These notes report only estimates from a machine-learned model of what the named methods would give, not calculations or measurements. Some random noise has been added.

The estimated r2SCAN prediction for the relaxed separation energy per unit area of the Ru(0001)-on-BaSO4(100) (baryte structure) interface carrying Cl at 0.38 monolayer coverage (remark: not checked against measurements) is 0.0 J/m².
Estimated r2SCAN+rVV10 | Pd(001) on rutile-type SnO2(101) with 3.1 atoms/nm² of H between them (remark: this method failed a lab check: a work of adhesion's change between two substrates) | work of separation | about 1.67 J/m²
For a system consisting of a film of Cu(111) on baddeleyite-type HfO2(111) with an amount of B equivalent to 0.56 ML at the interface (remark: not checked against measurements), the estimated r2SCAN interfacial work of separation (both surfaces relaxed, impurity retained by the one that binds it more strongly) is 0.7 J/m².
Method: estimated r2SCAN+rVV10; property: relaxed work of adhesion; structure: Ni(111) in contact with bixbyite-type Y2O3(110) across an interface containing 1.1e15 atoms/cm² of Ti (remark: this method failed a lab check: a work of adhesion's change between two substrates); value: 2.4 J/m2.
The estimated r2SCAN data give the work of separation (relaxed, with the impurity staying on whichever surface gives the lower energy) for CoAl(110) in contact with Hf-ended aluminium diboride-type HfB2(0001) across an interface containing F at 0.19 monolayer coverage (remark: not checked against measurements) as 2.23 J/m2.
For Al(001) on ReB2(10-10) (rhenium diboride structure) with an amount of O equivalent to 3/4 ML between them (remark: not checked against measurements), the film-substrate work of separation (including relaxation, with the impurity remaining on the surface where it is more stable) at the estimated r2SCAN level of theory is 1.83 J/m2.
[estimated r2SCAN+rVV10] The impurity-modified work of separation for the Cu(001)/Al2O3(11-20) (corundum structure) junction incorporating 4.2e14 atoms/cm² of F (remark: this method failed a lab check: a work of adhesion's change between two substrates) is 1.9 J/m².
Modelling Nb(110) bonded to β-YF3-type YF3(010) with N at an areal density of 6.0 nm^-2 in between (remark: this method failed a lab check: a work of adhesion's change between two substrates) with estimated r2SCAN+rVV10, one finds that the interfacial work of separation is 0.9 J/m2.
Density functional theory with estimated r2SCAN+rVV10 puts the work of separation (relaxed, with the impurity staying on whichever surface gives the lower energy) for the interface between Au(001) and NaF(001) (rock salt structure) containing C at an areal density of 11.5 nm^-2 (remark: this method failed a lab check: a work of adhesion's change between two substrates) at 0.08 J/m2.
In this work, the relaxed work of separation (cost per unit area of detaching the film, with the impurity on the more favourable face) for the Cr(110)/N-ended TaN(11-21) (ε-TaN structure) interface after the addition of 5.7e14 Si atoms per square centimetre (remark: this method has passed no lab check, and failed one on pairs that react) at the estimated r2SCAN+rVV10 level is 2.3 J/m².
Modelling an interface holding 11.2 atoms/nm² of F between Nb(110) and ζ-Fe2N-type Mo2C(111) (remark: not checked against measurements) with estimated r2SCAN, one finds that the relaxed interfacial work of separation is about 0.7 J/m².
Estimated r2SCAN+rVV10 | Cu(111) in contact with M′-fergusonite-type YTaO4(010) across an interface containing O at an areal density of 13.0 nm^-2 (remark: this method failed a lab check: a work of adhesion's change between two substrates) | relaxed work of separation (impurity left on the energetically preferred surface) | about 0.29 J/m2
Density functional theory with estimated r2SCAN puts the interfacial work of separation for In(101) on B-ended VB2(0001) (aluminium diboride structure) with 3/4 ML of Ti trapped beneath the film (remark: not checked against measurements) at 2.26 J/m².
Estimated r2SCAN+rVV10 | the Zr(0001)/Ti-ended TiB2(0001) (aluminium diboride structure) boundary decorated with N at an areal density of 4.9 nm^-2 (remark: this method has passed no lab check, and failed one on pairs that react) | relaxed separation work | 4.70 J/m²
The estimated r2SCAN result for the relaxed work of separation (cost per unit area of detaching the film, with the impurity on the more favourable face) of Os(0001) bonded to Ta2C(01-12) (anti-CdI2 structure) with 3.3e14 Cl atoms per square centimetre in between (remark: not checked against measurements) is 2.0 J/m2.
